Values estimated by a neural network for known or invented materials.

Calculations on a (211)-oriented surface of Pd1 Sn1 Ti6 [Pm3̄] with ML-r²SCAN yield a WF of 3.7 eV.
Calculations on a (001)-oriented surface of N8 Ta1 Ti4 Zr1 [Amm2] with ML-r²SCAN yield a WF of 4.2 eV.